According to ML-r2SCAN+rVV10 shifted to the HSE06 gap, NaLiOsI₆ (P1̄, triclinic) has an α_direct at λ = 589 nm of 20 per μm. At the ML-r2SCAN+rVV10 shifted to the HSE06 gap level, C14H18Sb2O5 (P-1) shows an α_direct at λ = 589 nm of 0 per μm. At the ML-r2SCAN+rVV10 shifted to the HSE06 gap level, cadmium hydroxide chloride (Cd(OH)Cl) (R3m, rhombohedral) shows an α_direct at λ = 589 nm of 0 per μm. At the ML-r2SCAN shifted to the HSE06 gap level, Ca₃H₅Cl (Cmcm, orthorhombic) shows an α_direct at λ = 589 nm of 0 per μm. At the ML-r2SCAN+rVV10 shifted to the HSE06 gap level, TaTe₂Cl₆ (P1̄, triclinic) shows an α_direct at λ = 589 nm of 13 per μm. At the ML-r2SCAN shifted to the HSE06 gap level, ErSbS (Pnma, orthorhombic) shows an α_direct at λ = 589 nm of 26 per μm. According to ML-r2SCAN+rVV10 shifted to the HSE06 gap, KInPo₂ (I4/mcm, tetragonal) has an α_direct at λ = 589 nm of 8 per μm. At the ML-r2SCAN+rVV10 shifted to the HSE06 gap level, Rb₂LaTlCl₆ (R3, rhombohedral) shows an α_direct at λ = 589 nm of 0 per μm. According to ML-r2SCAN shifted to the HSE06 gap, V₂Rh₂InBi (I4̄2d, tetragonal) has an α_direct at λ = 589 nm of 70 per μm. At the ML-r2SCAN+rVV10 shifted to the HSE06 gap level, Mg₂CaBr₆ (P3̄1m, trigonal) shows an α_direct at λ = 589 nm of 0 per μm. At the ML-r2SCAN+rVV10 shifted to the HSE06 gap level, ordered ZnSe₀.₅S₀.₅ (R3̄m, rhombohedral) shows an α_direct at λ = 589 nm of 0 per μm. According to ML-r2SCAN+U shifted to the HSE06 gap, Sr₃Sb₂MoO₉ (P6₃/mmc, hexagonal) has an α_direct at λ = 589 nm of 1 per μm. At the ML-r2SCAN+rVV10 shifted to the HSE06 gap level, C₄H₁₀N₄Na₂Se₇ (P1̄, triclinic) shows an α_direct at λ = 589 nm of 0 per μm. At the ML-r2SCAN shifted to the HSE06 gap + SOC level, Ba₂OSAs (Cmc2₁, orthorhombic) shows an α_direct at λ = 589 nm of 5 per μm. According to ML-r2SCAN shifted to the HSE06 gap, Na3Y(GaO3)2 (P21/c) has an α_direct at λ = 589 nm of 0 per μm. At the ML-r2SCAN shifted to the HSE06 gap level, KRbU₂O₇ (P2₁/m, monoclinic) shows an α_direct at λ = 589 nm of 0 per μm.